This document contains no calculations or measurements, only machine-learned estimates of what each named method would give. Some random noise has been added.

Surrogate r2SCAN+rVV10 predicts the film-substrate work of separation (including relaxation, with the impurity remaining on the surface where it is more stable) for Cr(110) in contact with Pb-ended PbTiO3(100) (tetragonal perovskite structure) across an interface containing S at a dose of 6.1e14 cm^-2 (remark: this method failed a lab check: a work of adhesion's change between two substrates) to be 0.4 J/m².
Based on surrogate r2SCAN+rVV10, the separation energy per unit area (after relaxation, impurity kept on the side that minimizes the energy) for the La(001)/B-ended aluminium diboride-type TiB2(0001) boundary decorated with F at a dose of 2.1e14 cm^-2 (remark: this method has passed no lab check, and failed one on pairs that react) is estimated at 4.3 J/m2.
Turning to the Re(0001)/tugarinovite-type MoO2(010) junction incorporating 1/4 ML of H (remark: this method has passed no lab check, and failed one on pairs that react), the surrogate r2SCAN+rVV10 relaxed work of separation (cost per unit area of detaching the film, with the impurity on the more favourable face) amounts to 2.1 J/m2.
When a layer of Al(001) on a substrate of Al2O3(0001) (corundum structure) with F at a dose of 2.0e14 cm^-2 sandwiched between them (remark: this method failed a lab check: a work of adhesion's change between two substrates) is treated with surrogate r2SCAN+rVV10, the work of separation is 0.9 J/m².
The work of separation (relaxed, with the impurity staying on whichever surface gives the lower energy) for the Cu(111)/LiTaO3(10-10) (lithium niobate structure) interface with 0.38 ML of B (remark: this method failed a lab check: a work of adhesion's change between two substrates), according to surrogate r2SCAN+rVV10, is about 1.4 J/m2.
In the surrogate r2SCAN+rVV10 description of Ag(111) on rutile-type TiO2(110) with 5.2 atoms of O per square nanometre between them (remark: this method failed a lab check: a work of adhesion's change between two substrates), the relaxed work of separation (cost per unit area of detaching the film, with the impurity on the more favourable face) is about 1.6 J/m².
The surrogate r2SCAN data give the interfacial work of separation (both surfaces relaxed, impurity retained by the one that binds it more strongly) for Mo(110) in contact with Si-ended CoSi(111) (FeSi structure) across an interface containing H at a coverage of 1/4 ML (remark: not checked against measurements) as about 3.18 J/m².
Here the relaxed film-substrate work of separation for the CuAu(101)/cuprite-type Cu2O(111) boundary decorated with O at a coverage of 0.12 ML (remark: not checked against measurements) is given by surrogate r2SCAN as 1.18 J/m².
